Machine-learned estimates follow: all values approximate what the named method would give, and none is a calculation or measurement. Some random noise has been added.

Next is a vacancy of Si next to Cr on Si's site in zinc-blende SiGe (F-43m, an ordered alloy), where ML-HSE06 puts the association energy for neutral defects (> 0 is attractive) at 0.8 eV.
Within ML-HSE06, the trap binding energy (last interstitial only, all species neutral, positive if trapped) for the defect in Ge made by adding one hydrogen atom in an interstitial position to a vacant site bordered by two In in substitutional positions comes to 1.6 eV.
For Ca on Ge's site next to interstitial W in zinc-blende SiGe (F-43m, an ordered alloy), the binding energy (neutral defects, energy released on pairing) at the ML-HSE06 level of theory is 2.2 eV.
Result for N on Si's site next to interstitial Zr in zinc-blende SiGe (F-43m, an ordered alloy), ML-HSE06 level, pair binding energy (> 0 is attractive) for neutral pair from neutral constituents: 2.17 eV.
With the ML-HSE06 functional, the E_b for neutral pair from neutral constituents (positive = bound) for an O–S defect pair (Oᵢ–Sᵢ) in elemental silicon-I works out to about 0.5 eV.
The ML-HSE06 value of the interstitial binding energy (relative to the existing neutral cluster and a distant neutral interstitial, positive if bound) for the Ga2V complex in diamond cubic Si (Fd-3m, no. 227) after capturing an extra tungsten atom between lattice sites is about 3.01 eV.
ML-HSE06 predicts the Eb (neutral defects, positive if bound) for the Li interstitial neighboring the Na interstitial in Si to be 0.75 eV.
The entry for the defect in diamond cubic Si (Fd3̄m, cubic) made by adding interstitial fluorine to a vacancy decorated with one As on adjacent substitutional sites (remark: all defects neutral) records the ML-HSE06 interstitial trapping energy as about 2.5 eV.
For the bismuth–chromium complex (Bi$_{\mathrm{Ge}}$–Cr$_{\mathrm{Ge}}$) in α-germanium, the binding energy (positive if they attract) (between neutral defects) at the ML-HSE06 level of theory is 1.7 eV.
If ML-HSE06 is used for the Zr–Pd complex (Zr_i–Pd_Ge) in zinc-blende SiGe (F-43m, #216, an ordered alloy), the resulting binding energy E_b (neutral pair from neutral constituents, positive = bound) is about 2.0 eV.
